Surrogate-model predictions for real and hypothetical materials.

At the ML-r2SCAN level, Al4In3Ni6Pt (space group I-4m2) shows a phonon-limited resistivity at 300 K of 10.4 μΩ cm.